Estimates, from a fitted model

Columns: ML-estimated atomic volume [Å³]; ML-estimated thermal conductivity [W/(m K)]; ML-estimated nanoindentation hardness [GPa]
CoH8K2O12S2 [P21/c, #14] | 11.1, 1.37, 1.68
Al2YbSi3 | 19.0, 16.6, 5.8
Pr2BaZnSe5 | 26, 0.76, 2.68
Zr0.6Hf0.4C0.87 | 13.4, 33.7, 20.1
CuC6BrN3O2 | 17.0, 2.59, 2.79
Ru2DyCa3O9 | 12.3, 2.63, 9.2
Tb0.95Sm0.05NbO4 | 12.6, 2.68, 5.6
TlV2Br3O13 | 15.3, 1.22, 2.49
Nb3Te4ClS15 | 24, 1.31, 1.47
Nb4PrNaO12 | 12.6, 1.43, 8.3
ReBr4 | 29, 1.33, 1.07
Pr0.94Bi1.06Mn2O6.94 | 11.8, 1.80, 7.9
YbSb0.5Si0.5Au | 22, 7.7, 3.65
Ba2PBrO4 | 18.9, 1.79, 2.55
Sr6BBrO10 [Pmmn, #59] | 15.6, 1.30, 4.51
C3H6Na2O4P8 | 14.6, 2.01, 2.55
MgMnSi | 15.9, 4.13, 5.6
HgCu2CaBa2O6 | 15.7, 1.92, 4.73
K4CrRbC4O10 | 15.7, 1.63, 2.58
Ag7Sr4As5 | 23, 0.91, 2.01
Lu2Pd2Si | 18.8, 14.1, 6.8
KS2ClO4F2 | 18.0, 1.06, 1.11
CsBiRu2O8 [P-3m1, #164] | 16.6, 2.44, 4.87
Al3DyC3 | 12.5, 9.7, 11.7